Machine-learning estimates, not calculations

Q: What does ML-estimated hybrid DFT (HSE06) give for Si at the O position adjacent to Y at the Hf position in polar orthorhombic HfO2 (Pca21) (remark: shallow levels aren't counted)?
A: The transition level above valence band (+1/-1) is 3.17 eV.

Q: What does ML-estimated hybrid DFT (HSE06) give for Ba on Ti's site next to Ga on Ti's site in rutile TiO2 (P42/mnm) (remark: shallow levels aren't counted)?
A: The transition level above valence band (0/-1) is 0.45 eV.

Task: estimate the ML-hybrid DFT (HSE06) result for a substitutional K dopant adjacent to Li at an interstitial site in diamond cubic Si (Fd-3m) (remark: shallow levels aren't counted).
Answer: transition level above valence band (+1/0) 0.35 eV

Task: estimate the ML-estimated hybrid DFT (HSE06) result for Ag on C's site next to As on Si's site in 4H-SiC (P63mc) (remark: shallow levels aren't counted).
Answer: transition level above valence band (0/-1) 1.7 eV

Q: What does ML-estimated hybrid DFT (HSE06) give for Lu at the Hf position adjacent to Na at the Si position in zircon-type HfO4Si (remark: shallow levels aren't counted)?
A: The transition level above valence band (0/-1) is 1.47 eV.

Q: What does ML-hybrid DFT (HSE06) give for Se at the O position adjacent to an In vacancy in bixbyite In2O3 (Ia-3) (remark: shallow levels aren't counted)?
A: The transition level above valence band (+5/+3) is 1.14 eV.

Task: estimate the surrogate hybrid DFT (HSE06) result for C at the B position adjacent to Li at an interstitial site in h-BN (remark: shallow levels aren't counted).
Answer: transition level above valence band (+2/+1) 2.16 eV

Q: What does estimated hybrid DFT (HSE06) give for Mo at the Ga position adjacent to N at the O position in beta-Ga2O3 (C2/m) (remark: shallow levels aren't counted)?
A: The transition level above valence band (+2/+1) is 2.23 eV.